Machine-learning estimates, not calculations

[surrogate HSE06] zinc-blende ZnSe, interstitial Mo atoms in the +1 charge state: activation energy for migration = 0.96 eV
[estimated r2SCAN] SiC (F-43m), interstitial Re atom carrying total charge -1, 3C: long-range migration barrier = 2.18 eV
[ML-predicted r2SCAN] quartz-type GeO2, O-site C with an adjacent O vacancy [-2]: rate-limiting migration barrier = 3.39 eV
[ML-estimated r2SCAN] GaSb, +2 state of Si interstitial, zinc-blende: migration barrier = 0.93 eV
[ML-predicted r2SCAN] BAs (F-43m), Li hopping via vacancies, zinc-blende, on B's site, paired with a vacancy of B, charge -3: kinetic barrier to long-range diffusion = 3.53 eV
[ML-r2SCAN] germanium, Li_Ge bound to a nearest-neighbour Ge vacancy with charge +1: long-range migration barrier = 1.02 eV
[ML-estimated HSE06] LiTaO3, interstitially diffusing In in charge state +3, rhombohedral: migration energy = 2.04 eV
[surrogate r2SCAN] Cu2O, diffusing Hf interstitials carrying total charge +3, cuprite: migration barrier = 1.03 eV
[surrogate HSE06] polar orthorhombic HfO2, P(i) in the +3 charge state: long-range migration barrier = 1.67 eV
[estimated r2SCAN] Si2N2O (Cmc21), I_int with charge +3, orthorhombic: hopping barrier for long-range diffusion = 1.32 eV
[estimated r2SCAN] BN, vacancy-mediated Sr_B (V_B partner) with charge -4, zinc-blende: migration barrier = 3.66 eV
[surrogate HSE06] TiO2, diffusing F interstitials in charge state -1, anatase: diffusion barrier = 0.55 eV
[estimated r2SCAN] tetragonal ZrO2, Ti substituting Zr and migrating via a Zr vacancy, q = -4: hopping barrier for long-range diffusion = 2.95 eV
[ML-predicted r2SCAN] In2O3, Ru(i) with charge 0, bixbyite: diffusion barrier = 1.58 eV
[estimated HSE06] zinc-blende ZnS, As substituting S and migrating via a S vacancy with charge -1: kinetic barrier to long-range diffusion = 2.76 eV
[ML-estimated r2SCAN] crystalline InGaZnO4, with Ga and Zn ordered in rows, Ar_i^0: migration enthalpy = 0.91 eV
[estimated HSE06] InGaAs2, interstitial Ru atoms with charge +2, ordered zinc-blende: migration barrier = 0.96 eV
[ML-r2SCAN] MgO, interstitial As with charge 0, rock-salt: activation energy for migration = 0.6 eV
[ML-HSE06] Ga2O3 (C2/m), Mo_int [+6], β-phase: hopping barrier for long-range diffusion = 2.02 eV
[ML-estimated HSE06] SnO2 (P42/mnm), Fe migration by the vacancy mechanism, rutile, on Sn's site, paired with a vacancy of Sn, charge 0: diffusion barrier = 3.24 eV
[surrogate r2SCAN] silicon, Si-site Li with an adjacent Si vacancy [+1]: long-range migration barrier = 1.45 eV
[ML-predicted HSE06] Al2O3 (R-3c), vacancy-mediated P diffusion, corundum, on O's site, paired with a vacancy of O, charge +1: activation energy for migration = 3.02 eV
[ML-estimated r2SCAN] C (Fd-3m), Be interstitial in the 0 charge state, diamond-cubic: rate-limiting migration barrier = 1.92 eV
[ML-estimated HSE06] GaP (F-43m), F_i^+1, zinc-blende: migration barrier = 1.96 eV